Estimated by a model fitted to DFT

With ML-estimated HSE06, we obtain for a complex of Ag at a Si site and Ge at a Si site in zinc-blende SiC a binding energy of the -2 complex of -0.1 eV.
With ML-estimated HSE06, we obtain for a complex of a Nb atom occupying a Hf site and W substituting for Hf in monoclinic HfO2 [P21/c] a binding energy (positive if they attract) (Nb_Hf(+1) + W_Hf(+1) → Nb_Hf–W_Hf(+2)) of -0.11 eV.
With ML-HSE06, we obtain for the As_O-Ni_i pair in β-Ga2O3 (remark: shallow levels aren't counted) a E(0/-1) − E_VBM of 3.66 eV.
With ML-predicted HSE06, we obtain for Ca on Si's site next to Zn on Si's site in silicon a binding energy with the Fermi level at the valence band's top of 2 eV.